Machine-learned estimates follow: all values approximate what the named method would give, and none is a calculation or measurement. Some random noise has been added.

The relaxed adhesion energy (work per area to split the interface, minimized over which surface keeps the impurity) that ML-predicted r2SCAN+rVV10 assigns to ZnO (10$\bar{1}$0) covered first with an amount of manganese equivalent to 1 ML and then with Pd (001) (remark: this method failed a lab check: a work of adhesion's change between two substrates) is 2.66 J/m².
The short answer is that the ML-predicted r²SCAN interface segregation energy for an interstitial oxygen atom where Y$_3$Si$_5$ (AlB2 type with ordered vacancies) meets SiGe (110) (remark: an idealized interface) is -1.5 eV.
When Sb on Ge's site next to Sb on Si's site in zinc-blende SiGe (F-43m, an ordered alloy) is treated with ML-predicted HSE, the complex binding energy (energy cost of separating the pair) for neutral defects is 0.3 eV.
The ML-predicted r²SCAN value of the segregation energy per dopant atom for sulfur at a site normally held by Si at the boundary between Si (100) and a film of VGe$_2$ (remark: an idealized interface) is -2.0 eV.
The ML-predicted HSE result for the binding energy (positive if they attract) (between neutral defects) of the (B_Ge + Ta_i) complex in diamond-cubic Ge (#227) is 1.71 eV.
For the zirconium interstitial at the plane of contact between Be and Si (110) (remark: an idealized interface), the best-site segregation energy at the ML-predicted r²SCAN level of theory is about -2.37 eV.
The ML-predicted HSE data give the pair binding energy (> 0 is attractive) for neutral defects for molybdenum replacing gallium next to fluorine replacing antimony in GaSb-I as about 0.91 eV.
Applied to Ta (110) on baddeleyite-structured HfO$_2$ ($\bar{1}$11) with 9.2 atoms/nm² of chlorine between them (remark: this method failed a lab check: a work of adhesion's change between two substrates), ML-predicted r2SCAN+rVV10 gives the work of separation (relaxed separated slabs minus the joined interface, per unit area, with the impurity on its preferred side) as 0.4 J/m².
Evaluating the pair binding energy for neutral pair from neutral constituents (energy released on pairing) for the complex formed by a substitutional niobium impurity and a substitutional molybdenum impurity in α-Ge with ML-predicted HSE gives 1.9 eV.
Result for a film of Cu (111) on B-terminated MgB$_2$ (10$\bar{1}$4) with 9.7 atoms of oxygen per square nanometre at the interface (remark: not checked against measurements), ML-predicted r²SCAN level, interfacial work of separation (both surfaces relaxed, impurity retained by the one that binds it more strongly): 0.3 J/m².
The ML-predicted HSE functional places the binding energy (positive if they attract) (between neutral defects) for O on Ge's site next to interstitial Hf in zinc-blende SiGe (F-43m, an ordered alloy) at 2.99 eV.
ML-predicted HSE predicts the E_b for neutral defects (energy cost of separating the pair) for F on Si's site next to Pt on Si's site in diamond cubic Si (Fd-3m) to be 2.5 eV.
Method: ML-predicted r²SCAN; property: minimum segregation energy (interface minus semiconductor interior, at the most favourable site); structure: cobalt at an interstitial site at the plane of contact between VN and Si (110) (remark: an idealized interface); value: -0.95 eV.
Within ML-predicted r²SCAN, the segregation energy (negative when the best interface site is more stable than a site inside the semiconductor) for one palladium atom in an interstitial position placed at the PtGe$_2$-on-Si (100) interface (remark: an idealized interface) comes to -1.5 eV.
Using ML-predicted r²SCAN, we find that the segregation energy (negative when the best interface site is more stable than a site inside the semiconductor) for LaB$_6$ (relaxed from COD 2104747) on Si (111) with a single tellurium atom replacing Si at the interface (remark: an idealized interface) is about -1.54 eV.
Note on Cd on Ga's site next to Sc on Ga's site in zinc-blende GaAs (F-43m): binding energy E_b for neutral pair from neutral constituents (energy released on pairing) with ML-predicted HSE is 0.2 eV.
The interfacial work of separation (both surfaces relaxed, impurity retained by the one that binds it more strongly) obtained with ML-predicted r²SCAN for an overlayer of W (110) on CaF$_2$ (111) with 5.2e14 atoms/cm² of oxygen at the buried interface (remark: not checked against measurements) is 0.4 J/m².
Result for interstitial tantalum at the plane of contact between Pd and SiGe (110) (remark: an idealized interface), ML-predicted r²SCAN level, bulk-to-interface transfer energy (dopant energy at the best interface site minus that in the semiconductor): about -3.7 eV.
